Rough figures, taken from calculations and perturbed at random.

Here the conduction-band offset (In0.5625Al0.4375P minus GaAs0.8125P0.1875) for GaAs1−xPx (x = 0.1875)/InxAl1−xP (x = 0.5625), coherently strained to (001)-oriented GaAs is given by approximate HSE06 + SOC as 0.05 eV.
We report the approximate r2SCAN (Ansatz, on a learned potential's structure, mesh ang: 32) segregation energy normalised per defect for Mo Σ3(111) GB + V_Mo (loose site, 2× cell) as -2.2 eV.
The table lists the approximate r2SCAN meta-GGA 3D migration barrier for P migration by the interstitial mechanism in TiO2 (I41/amd, anatase, charge +5) as about 2.4 eV.
For diffusion of ruthenium-site molybdenum via ruthenium vacancies in hexagonal Ru (P6_3/mmc, hcp), the approximate r2SCAN meta-GGA 3D migration barrier is 2.4 eV.
Here the valence-band offset (PbI2 minus In2Se3-tet) for 1L-In2Se3-tet/1L-PbI2 (remark: this method failed a lab check: barrier for holes) is given by approximate r2SCAN+rVV10 with HSE06 band edges as -1.2 eV.
The approximate HSE06 + SOC number for the valence-band offset (In0.1875Ga0.8125N minus Al0.25Ga0.75N) of In0.1875Ga0.8125N/Al0.25Ga0.75N on GaN(0001) (remark: this method failed a lab check: barrier for holes) is 0.4 eV.
Entry for Sr_Hf in monoclinic HfO2: approximate HSE06 hybrid DFT metastable (−1/−2) double acceptor level above the valence band = 1.19 eV.
For the (−1/−2) double acceptor level above the valence band for Ga on Al's site next to a vacancy of O in alpha-Al2O3 (R-3c), the approximate PBE0 value is 8.22 eV.
The 3D migration barrier for diffusion of titanium-site lanthanum via titanium vacancies in tetragonal TiO2 (P4_2/mnm, rutile, q=-5) (remark: The guest and the vacancy have formal charges of one sign, so they may repel, and be kept together only by the definition), according to approximate HSE06 hybrid DFT, is about 2.23 eV.
The short answer is that the approximate r2SCAN meta-GGA most negative segregation energy for zinc in iridium at 900 K is about 0.1 eV.
Turning to diffusion of sulfur-site oxygen via sulfur vacancies in hexagonal MoS2 (P6_3/mmc, bulk 2H, q=0) (remark: At the highest saddle the closed shell isn't the lowest electronic state; If the spin changes on the way, to 2 unpaired electrons, the barrier in r2SCAN could be as low as 2.74 eV; If the spin changes on the way, to 2 unpaired electrons, the barrier in HSE06 could be as low as 2.54 eV), the approximate r2SCAN meta-GGA upper bound on the 3D migration barrier amounts to about 5.6 eV.
Note on diffusion of titanium-site ruthenium via titanium vacancies in hexagonal Ti (P6_3/mmc, hcp): diffusivity activation energy EA with approximate r2SCAN meta-GGA is about 2.59 eV.
The approximate HSE06 hybrid DFT number for the ΔEm ([0 0 1] direction) of interstitial gallium (Ga_i) diffusion in trigonal SiO2 (P3_221, α-quartz, q=+3) is about 0.50 eV.
The Schottky barrier Φn that approximate r2SCAN with HSE06 band edges assigns to the CoSi2–Si(111) interface, with interfacial Te (remark: this method failed its lab check) is about 0.41 eV.
